# A fitted model's guesses for real and hypothetical materials (not first-principles results)

Eu₄Sn₂H₉Cl₃ in P1̄, triclinic by ML-r2SCAN and HSE06 -> optical reflectivity at photon energies below Eg 0.14